Crystal  Theory  Interfacial energy σ [J/m2]
CdZnTe2(001)–ScCo interface  ML-r2SCAN  0.11
boron arsenide (110)–Hf5Si3 interface  ML-r2SCAN  0.82